Properties predicted by machine learning for real and hypothetical materials (not simulated directly).

When Br_S in GeS2 (germanium(IV) sulfide) (P21/c) (Δμ at the growth limit of lowest defect ΔHf) is calculated with ML-r2SCAN+rVV10 with HSE06 band edges (remark: further charges may be stable), the formation energy (EF = Eg/2) is 1.18 eV. We ran ML-r2SCAN+rVV10 with HSE06 band edges on Ba_Cs in CdCsHoTe3 (Cmcm) (Δμ at the growth limit of lowest defect ΔHf) (remark: further charges may be stable) and found that its formation energy (EF = Eg/2) is 0.63 eV. We ran ML-r2SCAN with HSE06 band edges on N_S in BiCuS4Si (I-4) (Δμ at the growth limit of lowest defect ΔHf) (remark: further charges may be stable) and found that its formation energy (EF = Eg/2) is 2.36 eV. We ran ML-r2SCAN with HSE06 band edges on N on O's site in Dy2O3 (C2/m) (in the growth that favours it most) (remark: further charges may be stable) and found that its formation energy (EF = Eg/2) is 1.03 eV.